| Crystal | Symmetry | Case | Method | Remark | Result |
|---|---|---|---|---|---|
| GeTe2O6 | Pbcn | (010) surface | ML-r2SCAN meta-GGA | - | valence band maximum below the vacuum level 7.27 eV |
| aluminum monotelluride | R-3m | As incorporated on the Te sublattice (As_Te) | ML-DD-RSH-CAM | further charges may be stable | ε(0/-) − Ev 0.14 eV |
| C5SbTi6 | P6_3/mmc | - | ML-r2SCAN meta-GGA | - | E_form -0.90 eV/atom |
| FrS2Y | R-3m | Fr self-interstitial (Fr_i) | ML-DD-RSH-CAM | further charges may be stable | ε(+/0) − Ev 3.71 eV |
| amorphous Nb49W21Ti19Si11 oxide | - | - | ML-r2SCAN meta-GGA | a learned potential made the glass | static dielectric constant 16.6 |
| Ir3Ni13 (102) surface | P4_2/mmc | - | ML-r2SCAN meta-GGA | - | workfunction 4.94 eV |
| RbEuPS4 | P21/m | - | ML-r2SCAN meta-GGA | - | me* 0.86 mₑ |
| silicon diselenide | Ibam | Al incorporated on the Si sublattice (Al_Si) | ML-r2SCAN+rVV10 with HSE06 band edges | further charges may be stable | ε(0/-) − Ev 0.74 eV |
| BeNdO5Sc2 | P4/mmm | - | ML-r2SCAN+U | - | bulk modulus K 185 GPa |
| YSi3Pd3O8 | R-3m | - | ML-r2SCAN+rVV10 | - | bulk modulus K 152 GPa |
| AgGeIn2Se2 | I-4m2 | neutral Se monovacancy (V_Se), at the Se-rich extreme | ML-r2SCAN meta-GGA | - | defect formation enthalpy ΔHf 2.23 eV |
| Bi2ErIO4 (001) surface | P4/mmm | from the bulk band edges | ML-HSE06 hybrid DFT | 4f levels left out | valence band maximum below the vacuum level 7.08 eV |
| AcKPo2 | R-3m | - | ML-HSE06 hybrid DFT | - | predicted VBM–CBM gap 2.13 eV |
| CaIn28Se30Sn7Sr | Pbcm | - | ML-r2SCAN+rVV10 | - | modulus of elasticity in shear 19.0 GPa |
| amorphous SiO2/HfO2 with a mixed-oxide dipole layer (75% Ga, 25% Ag) | - | - | ML-r2SCAN meta-GGA | a learned potential made the glass; this method failed a lab check; the HfO2 is largely crystalline | threshold voltage shift -0.334 V |
| amorphous Zn54Ge33Ga7Mo6 oxide | - | - | ML-r2SCAN+rVV10 | a learned potential made the glass | E 81 GPa |
| Al16CuAg | Cmcm | - | ML-r2SCAN meta-GGA | - | bare plasma frequency ωpl 7.39 eV |
| a-SiO2–TiO2–Al2O3 (55.9 mol% SiO2, 32.4 mol% TiO2, 11.7 mol% Al2O3) | - | - | ML-r2SCAN+rVV10 | a learned potential made the glass | per-atom formation energy -3.08 eV/atom |
| Pb(SeH)I | P-421m | I vacancy | ML-HSE06 hybrid DFT | further charges may be stable | ε(+/0) − Ev 2.01 eV |
| a-La0.46Hf0.36Ca0.18O0.95N0.43 | - | - | ML-r2SCAN+rVV10 | a learned potential made the glass | gravimetric density 6.84 g cm⁻³ |
| AgAuBaS2 | P-1 | - | ML-r2SCAN meta-GGA | - | high-frequency dielectric constant ε∞ (r2SCAN) 6.57 |
| cobalt aluminide (110) on rock salt-structured potassium chloride (001) | - | - | ML-r2SCAN+rVV10 with HSE06 band edges | - | Schottky barrier to the conduction band 3.09 eV |
| Pt5Si9Zn10Zr12 | I-4m2 | - | ML-r2SCAN meta-GGA | - | E_form -0.82 eV/atom |
| CaAuO2 | Cmce | - | ML-r2SCAN meta-GGA | - | bulk modulus K 103 GPa |
| Ba3ZnInAuO6 | P63mc | - | an ML model of a calculation of effective masses (r2SCAN on HSE06's structure, without spin-orbit coupling) | - | direction-averaged hole mass 3.3 mₑ |
| Ca2CrO4 | I-42d | Br on O's site | ML-HSE06 hybrid DFT | further charges may be stable | ε(+/0) − Ev 1.71 eV |
| NbCrN contact on aluminum phosphide (001) | - | - | ML-r2SCAN with HSE06 band edges | this method failed a lab check | Schottky barrier to the conduction band 0.64 eV |
| AsIrLi2 | F-43m | - | ML-r2SCAN+rVV10 | - | modulus of elasticity in shear 37.2 GPa |
| GeVZr | I4/mmm | - | ML-r2SCAN meta-GGA | - | bulk modulus K 139 GPa |
| cubic copper(I) iodide (100)/tetragonal niobium dioxide (101) interface, fit 2 | - | - | ML-r2SCAN+rVV10 | this method failed a lab check | work of interfacial separation 0.65 J m⁻² |
| a-MgO-Al2O3-Ta2O5 (molar ratio 87:11.3:1.7) | - | - | an ML model of a learned potential | - | specific mass 3.24 g cm⁻³ |
| VAu2 contact on gallium arsenide (110) | - | - | ML-r2SCAN meta-GGA | - | energy per unit interface area 0.83 J m⁻² |